Estimates from a network trained on simulations for possibly hypothetical materials (not first-principles results):

formula; symmetry; method; estimated band gap E_g [eV]
Ba3Bi2Te6; R-3c, No. 167; ML-HSE06 hybrid DFT; 1.42